Surrogate-model predictions

## monoclinic HfO2, Te_O substitutional defect adjacent to an interstitial Co atom
surrogate HSE06 results
remark: shallow levels aren't counted
transition level for +7/+5 relative to the VBM: 0.7 eV

## diamond cubic Si (Fd-3m), As on Si's site next to interstitial Cu
estimated HSE06 results
remark: shallow levels aren't counted
transition level above valence band (+1/0): 0.76 eV